* Bi2YTl3S6 (C2/m): ML-HSE06 predicted band gap with spin-orbit coupling 0.99 eV
* IrCoMn2 (Pmm2): ML-r²SCAN bulk over shear modulus 1.79
* Mo4H6AgN3O5 (Pnma): ML-r2SCAN with spin–orbit coupling r2SCAN gap with the coupling 1.38 eV
* SrCuZr2O6 (C2/c): ML-r²SCAN longitudinal sound speed 5.70 km/s
* LaYP2O8 (I-4): ML-r2SCAN with spin–orbit coupling r2SCAN gap with the coupling 5.32 eV
* Al2Ni2PtPdZr2 (R3m): ML-r²SCAN interband ε2 (0.75 eV) 42.3
* beta-RbNdMo2O8, Cu on Nd's site, in the growth that favours it most: ML-r2SCAN with HSE06 band edges (remark: further charges may be stable) formation energy with Fermi level at valence band top (charge +1) 1.18 eV
* C16H18Sb2O9 (P1): ML-r2SCAN+rVV10 shifted to the HSE06 gap predicted onset above band gap 0.073 eV
* Ca2AlFe2GaO8 (Pmc21): ML-HSE06 lead of parallel spins over the best other order -150 meV per magnetic atom
* Y8Pd2Zn (C2/m): ML-r²SCAN absorption of a small sphere in water (700 to 1350 nm) 5.65 μm²/μm³
* Fr2Ba3Ag2Ga2S10 (C2/m): ML-r2SCAN+rVV10 vibrational free energy (200 K) -1.8 meV/atom
* CaMnGe (P4/mmm): ML-r²SCAN size of the spin polarisation at Fermi level 0.0 %